Surrogate-model predictions

compound & symmetry & system & method & remark & result \\
\hline
2H-WSe2 & P63/mmc & Re_W-Si_W pair & ML-predicted HSE06 & - & binding energy for Re_W(+1) + Si_W(-2) → Re_W–Si_W(-1) 0.8 eV \\
TiO2 & - & F substituting O and migrating via a O vacancy in charge state +3, rutile & ML-estimated r2SCAN & - & migration barrier 1.02 eV \\
C & Fd-3m & 1NN complex of Zn on the C sublattice with substitutional O on the C site & ML-HSE06 & - & pair binding energy (O_C(+1) + Zn_C(-1) → O_C–Zn_C(0)) 5.37 eV \\
Si2N2O & Cmc21 & one Hf atom in place of a host Si atom immediately neighbouring one Ni atom in an interstitial position & surrogate HSE06 & shallow levels aren't counted & energy of the +2/+1 transition above the valence band top 0.26 eV \\
wurtzite ZnO & - & nearest-neighbour pair of an extra O atom between lattice sites and Li occupying one Zn site & surrogate HSE06 & - & E_B (neutral) 1.63 eV \\
rock-salt MgO & - & nearest-neighbor pair of a N atom at an interstitial site and a P atom occupying an O site & surrogate HSE06 & shallow levels aren't counted & transition level above valence band (0/-1) 4.02 eV \\
Al2O3 & - & Co atom at an interstitial site, q = +3, θ-phase & ML-predicted r2SCAN & - & long-range migration barrier 1.47 eV \\
rhombohedral LaAlO3 & R-3c & Br_O-Na_Al complex & surrogate HSE06 & - & fixed-charge binding energy (q = +4) 1.38 eV \\
ferroelectric orthorhombic HfO2 & - & Fe atom occupying a Hf site paired with Sr substituting for Hf & ML-predicted HSE06 & - & binding energy of the complex formed via Fe_Hf(0) + Sr_Hf(-1) → Fe_Hf–Sr_Hf(-1) 0.85 eV \\
monoclinic ZrO2 & - & Ni_Zr-Cr_i complex & ML-predicted HSE06 & shallow levels aren't counted & CBM-referenced depth of ε(-3/-4) 0.04 eV \\
wurtzite AlN & P63mc & vacancy of Al next to a vacancy of Al & surrogate HSE06 & - & binding energy for E_F pinned at the conduction band's bottom -2.89 eV \\
zinc-blende AlAs & - & Be_Al-Sr_Al complex & ML-predicted HSE06 & - & pair binding energy for a Fermi level at mid-gap -0.1 eV \\
wurtzite GaN & - & Ba on Ga's site next to Ca on Ga's site & ML-HSE06 & - & binding energy of the complex formed via Ba_Ga(0) + Ca_Ga(-1) → Ba_Ga–Ca_Ga(-1) 0.31 eV \\
BeO & - & Ge atom at an interstitial site with charge +2, wurtzite & estimated r2SCAN & - & long-range migration barrier 1.38 eV \\
zinc-blende GaAs & - & C_As + V_As complex in the 0 charge state & ML-predicted HSE06 & - & migration enthalpy 2.58 eV \\
silicon & - & nearest-neighbor pair of a Mn interstitial and interstitial C & estimated HSE06 & - & neutral-state association energy 2.25 eV \\
bixbyite In2O3 & - & Cl on O's site next to interstitial Cu & ML-HSE06 & shallow levels aren't counted & +3/+2 ionization level above the VBM 1.02 eV \\
Cu2O & Pn-3m & Mo migration by the interstitial mechanism, cuprite, charge +2 & ML-estimated r2SCAN & - & migration barrier 0.87 eV \\
cubic Sc2O3 & - & complex of a Mg atom occupying a Sc site and S substituting for O & surrogate HSE06 & - & binding energy (positive if they attract) (Fermi level at the conduction band's bottom) 0.47 eV \\
Hf0.5Zr0.5O2 in hafnia's polar orthorhombic form, with Hf and Zr in alternate (001) planes & - & In on Zr's site next to interstitial Fe & surrogate HSE06 & shallow levels aren't counted & +2/+1 ionization level above the VBM 2.09 eV \\
beta-Si3N4 & P63/m & V_Si defect immediately neighbouring an extra Fe atom between lattice sites & ML-estimated HSE06 & shallow levels aren't counted & -3/-4 charge-state transition energy above the VBM 5.4 eV \\
4H-SiC & - & complex of sodium substituting for carbon and substitutional scandium on the silicon sublattice & surrogate HSE06 & - & energy released by the reaction Na_C(-2) + Sc_Si(-1) → Na_C–Sc_Si(-3) -0.35 eV \\
InGaZnO4 & P2/m & K_Zn-Sc_Zn pair, an ordered alloy & ML-estimated HSE06 & - & binding energy (positive if they attract) (K_Zn(0) + Sc_Zn(+1) → K_Zn–Sc_Zn(+1)) 0.19 eV \\
BAs & F-43m & interstitial Si diffusion, zinc-blende, charge +1 & estimated r2SCAN & - & migration barrier 1.53 eV \\
α-quartz SiO2 & P3221 & nearest-neighbour pair of Li at an interstitial site and C occupying one O site & ML-predicted HSE06 & - & pair binding energy (C_O(-1) + Li_i(+1) → C_O–Li_i(0)) 1.79 eV \\
tetragonal SrTiO3 & - & C at an interstitial site as a nearest neighbour of an interstitial Na atom & ML-HSE06 & - & binding energy of the -1 complex 0.33 eV \\
ceria (CeO2) & Fm-3m & La_Ce substitution paired with Mg substituting for Ce & ML-HSE06 & - & charge-conserving binding energy for La_Ce(-1) + Mg_Ce(-2) → La_Ce–Mg_Ce(-3) 0.08 eV \\
bulk 2H-WS2 & - & Ba on W's site next to Cl on S's site & estimated HSE06 & - & energy lowering upon pairing, Ba_W(-2) + Cl_S(+1) → Ba_W–Cl_S(-1) 1.6 eV \\
zinc-blende GaP & - & substitutional Ni on the Ga site with a single W atom replacing Ga as its nearest neighbour & surrogate HSE06 & - & binding energy (positive if they attract) (Ni_Ga(-1) + W_Ga(0) → Ni_Ga–W_Ga(-1)) 0.12 eV \\
LiTaO3 & R3c & Te interstitial [+6], rhombohedral & estimated r2SCAN & - & kinetic barrier to long-range diffusion 4.05 eV \\
rhombohedral YOF & - & +3 state of the interstitial Lu atom & ML-predicted r2SCAN & - & kinetic barrier to long-range diffusion 2.13 eV \\
hexagonal La2O3 & - & nearest-neighbor pair of a lanthanum vacancy and phosphorus on the oxygen site & ML-predicted HSE06 & - & binding energy (positive if they attract) (between neutral defects) 6.72 eV \\